# Estimates from a network trained on simulations for real and hypothetical materials

We ran ML-r2SCAN with HSE06 band edges on Cu on Zn's site in ZnCO3 [R-3c] (remark: further charges may be stable) and found that its donor level (+/0) above Ev is 1.0 eV.
When a film of VRh on 6H-SiC(0001) is calculated with ML-DFT-r2SCAN, the interface energy E_int is 0.6 J/m2.
We ran ML-r2SCAN+rVV10 with HSE06 band edges on F-43m BP(110) on Pm-3m BaZrO3(100) and found that its ΔEv (BP relative to BaZrO3) is 1.8 eV.
We ran ML-r2SCAN+rVV10 on PdSe2Cl6 [C2/c, No. 15] and found that its effective mass of holes is 4 m0.